Estimates, from a fitted model

# ML-estimated low-frequency dielectric constant; ML-estimated Debye temperature θ_D [kelvin]; ML-estimated polycrystalline bulk modulus [GPa]
Sr4PrB3O10, 11 400 80
Ba5Nb2P2O15, 14 340 67
MnSNdO6, 11 400 90
Y1.92Er0.08SiO5, 11 500 110
CdCl, 13 160 23
lanthanum aluminum telluride LaAlTe3, 17 190 40
Ba2EuVS6, 17 230 51
cobalt iron oxide Co2.23Fe0.77O4, 13 510 200
potassium yttrium vanadium sulfide K3YV2S8, 11 220 23
BaCaTe2O8, 11 340 70
LiH3Ti3N3ClO3, 14 420 53
aluminum gallium nitride Al0.9Ga0.1N, 9 890 210
strontium tantalum niobium sulfide Sr5Ta2Nb2S15, 37 270 56
Ba2Eu3B2F19, 7.5 280 49
KTa0.26Nb0.74O3, 240 450 130
Ba4AgO6, 16 280 79
barium lutetium titanium oxide Ba6Lu2Ti4O17, 34 420 120
K3B6IS10, 6.8 240 20
CeScAsO6, 15 450 130
KMgTa3O9, 28 400 120
lead tin titanium oxide PbSn0.23Ti0.77O3, 230 310 80
LiEu4DyO8, 19 370 130
lanthanum cadmium gallium oxide LaCdGa3O7, 13 370 120
PPb2ClO7 (space group No. 14), 21 220 43
Rb2MgH12Se2O14, 5.5 300 22